| crystal | space group | method | result |
|---|---|---|---|
| WNi4 on top of Ge(110) | - | ML-r2SCAN | γ_int 0.49 J/m2 |
| hexagonal MgZn2TeO6 | P63/mmc | ML-r2SCAN | ε(0) 12.6 |